Cd3Zn4Si3O12S (space group P-43n, #218) by ML-DFT (r2SCAN) => largest shear d 6.1 pC/N
LuBePO4 (space group Pna21, #33) by ML-DFT (r2SCAN) => distance to the next valence band 0.004 eV
AlThF7 (space group P212121) by ML-DFT (r2SCAN) => vibrational free energy (200 K) 44.8 meV/atom
AuSnO5As (space group C2/c, #15), at 300 K by ML-DFT (r2SCAN) => median free path (heat carriers) 16.2 nm